Estimates only: a machine-learned model predicted what each named method would give, and no value below is a calculation or measurement. Some random noise has been added.

ML-predicted r2SCAN predicts the interfacial work of separation (both surfaces relaxed, impurity retained by the one that binds it more strongly) for Al3Sc(111) on Ta2C(0001) (anti-CdI2 structure) with Mn at 11.1 atoms per nm² where the two meet (remark: not checked against measurements) to be 3.9 J/m².
In this work, the interfacial segregation energy for LaGa2 on Si(110) with one B atom in an interstitial position at the interface (remark: an idealized interface) at the ML-predicted r2SCAN level is -3.0 eV.
Method: ML-predicted HSE06; property: binding energy (neutral pair relative to its separate neutral parts, positive if bound); structure: the nearest-neighbour configuration of substitutional H on the F site and the Ag interstitial in CaF2; value: 4.2 eV.
Going by ML-predicted HSE06, the neutral-interstitial binding energy for an interstitial Ni atom bound to a cluster of three N substituted next to a vacancy in Si (Fd-3m) should be about 1.6 eV.
For a complex of substitutional vanadium on the Si site and W at an interstitial site at nearest-neighbour separation in SiGe, ordered as zinc blende (the real alloy is random), ML-predicted HSE06 gives the neutral binding energy (referenced to the two isolated neutral defects, positive if pairing is favoured) as 2.2 eV.
The predicted binding energy (cost of moving the two defects far apart, all species neutral) for the nearest-neighbour configuration of Au on the Ge sublattice and Te substituting for Ge in Ge (Fd-3m), using ML-predicted HSE06, is 1.5 eV.
With the ML-predicted r2SCAN+rVV10 functional, the film-substrate work of separation (including relaxation, with the impurity remaining on the surface where it is more stable) for the Sr(111)/Ta-ended Ta2N(10-11) (ε-Fe2N structure) junction incorporating 14.1 atoms/nm² of B (remark: this method has passed no lab check, and failed one on pairs that react) works out to 2.4 J/m2.
Here the pair stabilization energy (energy saved by combining two neutral defects into a neutral complex) for a single Fe interstitial paired with the Ag_i defect at nearest-neighbour distance in Y2O3 is given by ML-predicted HSE06 as about 0.8 eV.
Turning to Zr(0001) in contact with Ti-ended aluminium diboride-type TiB2(0001) across an interface containing P at a dose of 1.4e15 cm^-2 (remark: not checked against measurements), the ML-predicted r2SCAN work of separation amounts to 3.7 J/m2.
Here the impurity-modified work of separation for Nb(110) bonded to rock salt-type TiN(001) with Cl at a dose of 1.3e15 cm^-2 in between (remark: this method has passed no lab check, and failed one on pairs that react) is given by ML-predicted r2SCAN+rVV10 as 1.8 J/m2.
ML-predicted HSE06 interstitial-to-cluster binding energy for a vacant site bordered by three Te in substitutional positions in Ge with an extra Al atom between lattice sites attached (remark: all defects neutral): about 1.5 eV.
